Neural-network predictions for possibly hypothetical materials (not calculations).

With ML-r2SCAN+U, we obtain for a neutral vacancy on the osmium sublattice (VOs) in Li3 Ni2 O6 Os1 (C2/m) (Os-rich) a formation energy of 5.97 eV.

With ML-r2SCAN+rVV10 with HSE06 band edges, we obtain for a Fm3̄m NbN(100) contact to F4̄3m InP(110) (remark: this method failed a lab check) an electron barrier of 0.49 eV.

With ML-hybrid DFT (HSE06), we obtain for a neutral vacancy on the oxygen sublattice (VO) in CoH₄C₆O₃ (P1̄) (O-rich) a formation energy of 4.44 eV.

Calculations on C3 P1 Sc6 (P2₁/m) with ML-DFT (r2SCAN) yield a shear modulus of 65 GPa.